# Approximate values from a learned model for real and hypothetical materials

We ran ML-DFT-HSE06 on the (001) surface of Ba2AlH7 (C2/c) (from the bulk band edges) and found that its VBM depth below vacuum is 5.32 eV.
We ran ML-r2SCAN+rVV10 on Ge₁₄H₁₂CuN₄O₄ (#15) and found that its electron effective mass is 5.5 m0.
We ran ML-r2SCAN with HSE06 band edges on a W dopant on a Zn site in magnesium zinc phosphide (MgZn₂P₂) (#115) (remark: further charges may be stable) and found that its (0/-1) CTL above the VBM is 1.26 eV.
We ran ML-r2SCAN+rVV10 on 1L h-BN/Mo(111) and found that its work per unit area to rigidly separate the interface is 0.52 J/m^2.
We ran ML-r2SCAN with HSE06 band edges on YSn₃ on an AlGaN₂(0001) substrate (remark: this method failed a lab check) and found that its φBn is 1.91 eV.
When K₂TeS₄ (#12) is calculated with ML-r2SCAN+rVV10, the E_form is -0.73 eV atom⁻¹.
We ran ML-r2SCAN on a learned potential's paths on O vacancy hopping in sodium iron aluminum oxide (NaFeAl₄O₈) (#10) (ion charge: -2, path: the easiest) and found that its migration energy is 1.10 eV.
When a (001) slab of Cd₂SiTe₄ (#121) (from the bulk band edges) is calculated with ML-DFT-HSE06, the VBM depth below vacuum is 5.51 eV.